## Al19S25Se56 glass
ML-r2SCAN with HSE06's shift results
remark: a learned potential made the glass; this method failed a lab check
estimated E_Tauc: 1.52 eV

## PbTiO3/SrZrO3 on LaScO3(001)
an ML model of a dielectric-dependent hybrid with spin–orbit coupling results
remark: this method failed a lab check
valence band offset ΔE_v (positive if lower in the second layer): 1.58 eV

## Ba2AgBr3 (P21/m)
ML-hybrid DFT (HSE06) results
high-frequency dielectric constant: 4.51

## Ga10Ge14Sb32Se44 glass
ML-r2SCAN+D3 results
remark: a learned potential made the glass
estimated E_gap (excl. tail states): 1.31 eV

## RbHoS2 (10-14)/NiSi (111), coincidence cell 4
ML-r2SCAN+rVV10 results
remark: this method failed a lab check
work of separation: 1.26 J/m²

## KAc(CN2)2 (I422)
ML-DFT (r2SCAN) results
electron effective mass m*: 0.79 mₑ

## Co (Im-3m), dilute Nb solute
ML-DFT (r2SCAN) results
impurity solution energy relative to its pure element: 0.02 eV

## Nd5V4Te (I4/m), (100)-oriented surface
ML-r2SCAN+rVV10 results
electron work function: 2.95 eV